Estimates, from a fitted model

# ML-estimated bandgap [electron volts]; ML-estimated formation enthalpy [eV/at.]; ML-estimated volume per atom [Å³]; ML-estimated high-frequency dielectric constant
NaCu3TiS4 [P-43m]: 2.16, -0.9, 19.61, 5.6
Cu2SrSiSe4: 2.44, -0.9, 23.1, 6.6
HfPbS2.98Se0.02: 1.49, -1.3, 23.5, 8.1
ErPr0.1Bi0.9W2O9: 3.31, -2.4, 13.70, 4.90
TlAlSiS4: 3.23, -1.0, 24.9, 5.00
Mg3Ge6N10: 3.66, -0.58, 11.98, 4.52
BaTi0.97Zr0.03O3: 3.24, -3.5, 12.89, 5.3
TiNbAlO6: 3.45, -3.2, 10.67, 4.90